# A fitted model's guesses for real and hypothetical materials

Ag₆F₈Ni (C2/m, monoclinic) was studied in ML-DFT-HSE06, where its predicted band gap E_g equals 1.80 eV.

Within ML-DFT-HSE06, BaBeO₄Si (Cm, monoclinic) is found to have a predicted band gap E_g of 6.29 eV.

B₂La₂S₃Se₃ (P1̄, triclinic) was studied in ML-DFT-HSE06, where its predicted band gap E_g equals 2.59 eV.

AsHNaRb (C2, monoclinic) was studied in ML-DFT-HSE06, where its predicted band gap E_g equals 1.65 eV.

Within ML-DFT-HSE06, C10H6Ag2Al10O6 (C2/c) is found to have a predicted band gap E_g of 1.64 eV.

Br₂NiO₆ (Pa3̄, cubic) was studied in ML-DFT-HSE06, where its predicted band gap E_g equals 5.01 eV.

SrGa2P2O7 (Pnma) was studied in ML-DFT-HSE06, where its predicted band gap E_g equals 5.35 eV.

Within ML-evGW0, BaCaNbO₆Y (F4̄3m, cubic) is found to have a predicted band gap E_g of 5.22 eV.

Within ML-DFT-HSE06, Lu5Sc5Sb3Te3 (P-3m1) is found to have a predicted band gap E_g of 0.00 eV.

IS₈Si₂Tb₃ (C2/c, monoclinic) was studied in ML-PBE0 (remark: 4f levels left out), where its predicted band gap E_g equals 4.07 eV.

Within ML-DFT-HSE06, Ca2InRuO6 (P21/c) is found to have a predicted band gap E_g of 2.51 eV.

Lu2MnFeO6 (P21/c) was studied in an ML model of an optimally tuned hybrid with spin-orbit coupling, where its predicted band gap E_g equals 2.34 eV.

CrO₆PbSb (R3m, rhombohedral) was studied in ML-DFT-HSE06, where its predicted band gap E_g equals 1.34 eV.

Cu2InCl6 (Pnnm) was studied in ML-DFT-HSE06, where its predicted band gap E_g equals 0.08 eV.

Within ML-DFT-HSE06, MgTc (Pm3̄m, cubic) is found to have a predicted band gap E_g of 0.00 eV.

Ag₂Cd₉Sc₃Se₂Te₁₃ (P1, triclinic) was studied in ML-GW (G0W0 from HSE06), where its predicted band gap E_g equals 0.92 eV.